A fitted model's guesses for real and hypothetical materials:

Compound & Symmetry & Case & Method & Result \\
\hline
Cs2 Pb1 Te2 & C2/c, #15 & at 300 K & ML-r2SCAN & isotopically pure lattice thermal conductivity 0.290 W/m·K \\
Sb1 Sc1 Te1 Zn1 & R3m, #160 & - & ML-r²SCAN+rVV10 & average lattice thermal conductivity κ_L at 300 K without isotope scattering (Boltzmann transport equation, r2SCAN) 4.7 W/m·K \\
La2 Mg1 O6 Pt1 & R-3, #148 & at 300 K & ML-r2SCAN & isotopically pure lattice thermal conductivity 2.22 W/m·K \\
Li6 S12 Sc1 Ti1 Y4 & C2/m, #12 & at 300 K & ML-r2SCAN & isotopically pure lattice thermal conductivity 2.42 W/m·K \\